Machine-learning estimates, not calculations

According to ML-predicted HSE06, diffusion of interstitial Ta in 3C-carborundum (3+ charge state) has a migration barrier of 2.11 eV.

At the estimated HSE06 level, Pt migration by the interstitial mechanism in In2O3 in Ia-3 (bixbyite, charge 0) shows a migration barrier of 1.33 eV.